Properties predicted by machine learning for known or invented materials (not first-principles results).

Task: estimate the ML model of the study of a defect (r2SCAN, against HSE06's band edges) result for Cu on the Bi site in Bi₁₄O₂₄S (#8) (remark: further charges may be stable).
Answer: defect's formation energy in mid-gap, under the growth that favours it 0.9 eV

Q: What does ML-r2SCAN+rVV10 give for Sn(100) bonded to PbF₂(111) (remark: this method failed a lab check)?
A: The work of separation is 0.4 J/m².

Task: estimate the ML-r2SCAN result for Co₂N₃Ni₂Sm₃ (#139).
Answer: phonon-limited resistivity at 300 K 34 μΩ cm

Q: What does ML-r2SCAN with hybrid band edges give for the Tb₀.₅Ti₀.₅O₁.₀₇N₀.₄₆/GaN insulator-semiconductor interface (remark: a learned potential made the glass; this method failed a lab check; 4f levels left out)?
A: The electron barrier is 0.7 eV.